# A fitted model's guesses for known or invented materials (not calculations)

- MgSnAs2 in No. 122, Mo on the As site (MoAs): ML-r2SCAN+rVV10 with HSE06 band edges (remark: further charges may be stable) transition level above valence band (0/-1) 0.91 eV
- RbYIn5N7 in No. 62, vacant In site (VIn): ML-hybrid DFT (HSE06) (remark: further charges may be stable) transition level above valence band (0/-1) 1.17 eV
- Cd3BeTe4 in No. 121, Ni on the Cd site (NiCd): ML-hybrid DFT (HSE06) (remark: further charges may be stable) transition level above valence band (0/-1) 1.12 eV
- Li5Mg3Zn9BS16 in No. 2, Rb on the Mg site (RbMg): ML-r2SCAN+rVV10 with HSE06 band edges (remark: further charges may be stable) transition level above valence band (0/-1) 1.14 eV
- LiCuMg3S4 in R3m, Ru on Cu's site: ML-r2SCAN+rVV10 with HSE06 band edges (remark: further charges may be stable) transition level above valence band (0/-1) 2.27 eV
- zirconium phosphate tungstate (Zr2WO4(PO4)2) in No. 60, S on the O site (SO): ML-hybrid DFT (HSE06) (remark: further charges may be stable) transition level above valence band (0/-1) 4.82 eV
- GaAl7O12 in No. 148, Co on the Al site (CoAl): ML-hybrid DFT (HSE06) (remark: further charges may be stable) transition level above valence band (0/-1) 3.05 eV
- BaGa2Si2O8 in No. 15, N on the O site (NO): ML-DD-RSH-CAM (remark: further charges may be stable) transition level above valence band (0/-1) 5.22 eV